These calculated values have been blurred a little, so none is exact

## wurtzite GaN, substitutional O on the N sublattice next to the Ga vacancy
approximate HSE06 results
binding energy associated with O_N(+1) + v_Ga(-1) → O_N–v_Ga(0): 2.2 eV

## β-Ga2O3 in C2/m, nearest-neighbour configuration of one F atom in place of a host O atom and N at a site normally held by O
approximate HSE06 results
complex binding energy, F_O(+1) + N_O(0) → F_O–N_O(+1): -0.07 eV

## wurtzite AlN, interstitial N
approximate HSE06 results
+1/0 charge-state transition energy above the VBM: 2.23 eV

## monoclinic HfO2, nitrogen in place of one oxygen atom paired with tantalum replacing a hafnium atom
approximate HSE06 results
binding energy (attraction positive) for N_O(-1) + Ta_Hf(0) → N_O–Ta_Hf(-1): 0.01 eV

## Hf0.5Zr0.5O2 in hafnia's polar orthorhombic form, with Hf and Zr in alternate (001) planes, Al on Hf's site next to Ta on Hf's site
approximate HSE06 results
remark: some electrons of Al_Hf–Ta_Hf(-5) may be the host's own; Al_Hf–Ta_Hf(-5) may not be converged; some electrons of Ta_Hf(-4) may be the host's own
complex binding energy, Al_Hf(-1) + Ta_Hf(-4) → Al_Hf–Ta_Hf(-5): -0.39 eV

## 4H-SiC, B in place of one C atom paired with a P_Si substitution
approximate HSE06 results
binding energy at E_F = mid-gap: 1.43 eV